Machine-learning estimates (not calculations).

ML-r2SCAN+rVV10 with HSE06 band edges run on K2Se(111)/GaSb(110) heterojunction finished: ΔE_v (K2Se relative to GaSb) = -0.15 eV
ML-r2SCAN meta-GGA run on hexagonal InMg3Sr (space group #186) finished: bulk modulus K = 33.8 GPa
ML-r2SCAN meta-GGA run on Hf6SnC (space group R-3), (0001) surface finished: E_vac − E_F = 4.36 eV
ML-r2SCAN meta-GGA run on Mg3Re/a-ZrO2 interface (remark: a learned potential made the glass; this method failed a lab check) finished: eWF = 3.52 eV
ML-r2SCAN meta-GGA run on orthorhombic Ni7As2P2 (space group #44) finished: elastic shear modulus = 57 GPa
ML-r2SCAN+rVV10 run on Ni(001)/Ca-terminated orthorhombic perovskite-type CaZrO3(010) interface (remark: this method failed a lab check) finished: ideal work of separation = 1.52 J m-2
ML-r2SCAN meta-GGA run on tetragonal Cu2V3(112) surface (space group #139) finished: E_vac − E_F = 3.98 eV
ML-HSE06 + SOC run on In0.1875Ga0.8125As0.25P0.75/InAlP (In fraction 0.3125) heterostructure, (001) orientation, at the in-plane lattice constant of GaAs (remark: this method failed a lab check) finished: ΔE_v (In0.1875Ga0.8125As0.25P0.75 relative to In0.3125Al0.6875P) = 0.52 eV
ML-r2SCAN+rVV10 run on non-crystalline ZrO2-K2O-Al2O3 (molar ratio 75:17.5:7.5) (remark: a learned potential made the glass) finished: ρ = 4.43 g/cm³
ML-r2SCAN+rVV10 with HSE06 band edges run on Pd(001)/wurtzite-type AlN(10−10) interface finished: electron injection barrier = 3.61 eV
ML-r2SCAN+rVV10 run on ThN(100) grown on Li2AgSb(110) (remark: this method failed a lab check) finished: ideal work of separation = 1.33 J m-2
ML-r2SCAN meta-GGA run on orthorhombic Al2Ge3O9 (space group #37) finished: hole mass = 2.19 m0
ML-r2SCAN, quasi-harmonic to first order run on rhombohedral Zn2Ag3 (space group #166) finished: r²SCAN orientation-averaged coefficient of linear thermal expansion at 300 K = 22.9 ppm/K
ML-r2SCAN meta-GGA run on amorphous Hf73Lu18Al9 oxide (remark: a learned potential made the glass) finished: static dielectric constant ε_0 = 17.4
ML-HSE06 hybrid DFT run on orthorhombic AlC2P (space group #26), native phosphorus interstitial (P_i) (remark: further charges may be stable) finished: (+1/0) donor level above the valence band = 1.42 eV
ML-r2SCAN meta-GGA run on tetragonal NpTlRb2F8 (space group #119) finished: hole mass = 7.8 m0
an ML model of a learned potential run on non-crystalline SiO2-Al2O3-Ta2O5 (molar ratio 60.1:29.4:10.5) finished: ρ = 3.25 g/cm³
ML-HSE06 hybrid DFT run on hexagonal Sr5P3H (space group #193) finished: ε_∞ = 7.27
ML-r2SCAN meta-GGA run on hexagonal Nb3MgSe6 (space group #182) finished: bulk modulus K = 65 GPa
ML-r2SCAN+rVV10 with HSE06 band edges run on Ni(111)/fluorite-type SrF2(110) interface finished: electron injection barrier = 3.96 eV
ML-r2SCAN+rVV10 run on amorphous Ge62N38 oxide (remark: a learned potential made the glass) finished: energy of formation ΔE_f = -1.55 eV atom⁻¹
ML-r2SCAN meta-GGA run on orthorhombic Au2SrO4 (space group #65) finished: elastic shear modulus = 31.5 GPa
ML-HSE06 hybrid DFT run on rhombohedral Ni2Ca3O2N2 (space group #166) finished: estimated electronic band gap = 2.34 eV
ML-r2SCAN meta-GGA run on trigonal GaNi2CrTi2 (space group #164) finished: bulk modulus K = 151 GPa